Estimates for ideal, clean interfaces

- GeTe (112̄0) [R3m]/B₆P (101̄1) [R3̄m]: estimated r2SCAN+rVV10 work of separation 2.44 J/m²